1. Ba2La(BO3)2Cl [No. 11], at 300 K: ML-r2SCAN lattice heat conductivity 1.07 W/m-K
2. InP/Al0.1875Ga0.8125As0.25Sb0.75 on InP(110): ML-HSE06+SOC estimated Eg(InP) 1.38 eV
3. Ta2AsIrPd2Au5 [No. 164]: ML-r2SCAN interband ε2 at 1 eV 37.0
4. Zn7Ru3 [No. 186]: ML-r2SCAN K/μ 2.73